Surrogate-model predictions

When a cubic Ge(110)/cubic Rb2O(110) stack is calculated with ML-estimated r2SCAN+rVV10, the work of separation W_sep is 1.14 J m⁻².
We ran ML-estimated r2SCAN+rVV10 on the interface between Pt(001) and lithiophosphate-structured Li3PO4(010) (remark: this method failed a lab check: a work of adhesion's change between two substrates) and found that its work of separation W_sep is 0.76 J m⁻².